- amorphous Al52Si28Ta20 oxynitride with 50% N: ML-r2SCAN (remark: a learned potential made the glass) static relative permittivity ε_r 11
- amorphous Mg0.51Sn0.08Te0.41: ML-r2SCAN (remark: a learned potential made the glass) static relative permittivity ε_r 15
- amorphous Si83Mg17 oxide: ML-r2SCAN (remark: a learned potential made the glass) static relative permittivity ε_r 4.7
- amorphous Al39Zr31Ga22Hf8 oxide: ML-r2SCAN (remark: a learned potential made the glass) static relative permittivity ε_r 15